| compound | symmetry | system | method | estimated surface gap [eV] |
|---|---|---|---|---|
| ordered Sn0.75Si0.25S2 | No. 12 | (10-1) surface | ML-r2SCAN+rVV10 | 1.13 |